Approximate values from a learned model for known or invented materials.

Task: estimate the ML-r²SCAN+rVV10 result for Ba4La4SnSb3Se4 in P2_1/m, #11.
Answer: Debye temp. 219 K